At the ML-HSE06 with spin–orbit coupling level, GaAs/In0.125Al0.75Ga0.125As0.6875Sb0.3125 on Ge(110) (remark: this method failed a lab check) shows a hole barrier from the first layer into the second of -0.22 eV.